Machine-learning estimates, not calculations

## film of CuGaSe2(110) on BiAlO3(11-20)
ML-r²SCAN+rVV10 results
work of separation (WoS): 1.2 J m⁻²

## film of Zr5Si3(10-10) on LaGaO3(100)
ML-r²SCAN+rVV10 results
remark: this method failed a lab check: work of separation
work of separation (WoS): 3 J m⁻²

## film of MgAl2O4(111) on Mg2GeO4(111)
ML-r²SCAN+rVV10 results
work of separation (WoS): 4.6 J m⁻²

## film of cubic ZnS(111)B on Sb2Te3(0001)
ML-r²SCAN+rVV10 results
work of separation (WoS): 0.4 J m⁻²

## film of TiGe2(111) on BaSnO3(110)
ML-r²SCAN+rVV10 results
remark: this method failed a lab check: work of separation
work of separation (WoS): 1.4 J m⁻²

## film of Ti3Se4(10-10) on Pm(0001)
ML-r²SCAN+rVV10 results
work of separation (WoS): 1.9 J m⁻²

## film of PdTe(0001) on ZrTe(10-11)
ML-r²SCAN+rVV10 results
work of separation (WoS): 2.5 J m⁻²

## film of ScAl3(111) on Ta2AlC(0001)
ML-r²SCAN+rVV10 results
work of separation (WoS): 4 J m⁻²

## Pm-3m KMgF3(110) on Cmc21 HfGeTe4(010)
ML-r²SCAN+rVV10 results
work of separation (WoS): 0.3 J m⁻²

## film of cubic TaN(100) on NaBr(100)
ML-r²SCAN+rVV10 results
remark: this method failed a lab check: work of separation
work of separation (WoS): 0.4 J m⁻²

## film of InTe(110) on NiSb2(010)
ML-r²SCAN+rVV10 results
work of separation (WoS): 0.8 J m⁻²

## film of NdS(100) on NbSi2(0001)
ML-r²SCAN+rVV10 results
work of separation (WoS): 1.9 J m⁻²